# Approximate values from a learned model for real and hypothetical materials

## Nb$_4$Co$_5$As$_5$ [I$\bar{4}$, no. 82]
ML-r²SCAN results
remark: without LO-TO splitting
highest phonon wavenumber at q = 0 (without LO–TO splitting): 319 cm-1

## Na2Ca(SO3)2·2H2O [P-1]
ML-r2SCAN+rVV10 results
remark: without LO-TO splitting
highest phonon wavenumber at q = 0 (without LO–TO splitting): 3576 cm-1

## HgIr$_2$S$_4$ [Fd$\bar{3}$m, no. 227]
ML-r²SCAN results
remark: without LO-TO splitting
highest phonon wavenumber at q = 0 (without LO–TO splitting): 400 cm-1

## Na$_4$Zn$_3$Hg$_2$RhF$_{22}$ [Cm, no. 8]
ML-r²SCAN results
remark: without LO-TO splitting
highest phonon wavenumber at q = 0 (without LO–TO splitting): 604 cm-1